Compound & Symmetry & System & Functional & Remark & Result \\
\hline
Y$_{0.58}$Si$_{0.3}$La$_{0.06}$Al$_{0.06}$O$_{1.65}$ glass & - & - & ML-DFT (r2SCAN) & a learned potential made the glass & estimated E$_{gap}$ (incl. tail states) 4.43 eV \\
Ti$_{4}$RhNi$_{3}$ & #123 & - & ML-DFT (r2SCAN) & - & bulk elastic modulus 178 GPa \\
F$\bar{4}$3m BeSe(100) on top of Pna2$_{1}$ CdP$_{2}$(110) & - & - & ML-r²SCAN+rVV10 with HSE06 band edges & - & valence band lineup (BeSe measured from CdP$_{2}$) -0.47 eV \\
CsAgTe & Pnma & Ag vacancy & ML-r²SCAN+rVV10 with HSE06 band edges & further charges may be stable & acceptor ionization energy (0/-) 0.38 eV \\
ScNiAlCr & P2/m & - & ML-DFT (r2SCAN) & - & ω$_{p}$ 2.51 eV \\
In$_{0.42}$Sn$_{0.34}$Hf$_{0.24}$O$_{1.79}$ glass & - & - & ML-DFT (r2SCAN) & a learned potential made the glass & dielectric constant κ (static) 16.4 \\
MgAlPS & R3m & temperature: 300 & ML-DFT (r2SCAN) & - & directionally averaged lattice thermal conductivity κ$_{l}$ at 300 K for a monoisotopic composition (Peierls–Boltzmann equation, r2SCAN) 44 W/mK \\
amorphous Ge6Ni55Te39 & - & - & ML-r²SCAN+rVV10 & a learned potential made the glass & formation energy E$_{f}$ -0.07 eV per atom \\
cubic HfW$_{2}$O$_{8}$ & - & substitutional Ti impurity at the Hf site & ML-hybrid DFT (HSE06) & further charges may be stable & transition level ε(+/0) measured from the VBM 0.83 eV \\
Sr3Mg3Te2Se4 & Cc & Te on Mg's site & ML-r²SCAN+rVV10 with HSE06 band edges & further charges may be stable & acceptor ionization energy (0/-) 1.74 eV \\
In0.9375Al0.0625As/In0.5Al0.5As0.5Sb0.5 on In0.0625Ga0.9375Sb(110) & - & - & ML-HSE06+SOC & this method failed a lab check & valence band lineup (In$_{0.9375}$Al$_{0.0625}$As measured from In$_{0.5}$Al$_{0.5}$As$_{0.5}$Sb$_{0.5}$) -0.15 eV \\
GaNbN$_{2}$ & #194 & - & ML-DFT (r2SCAN) & - & clamped-ion permittivity ε$_{∞}$ computed with the r2SCAN functional 14.3 \\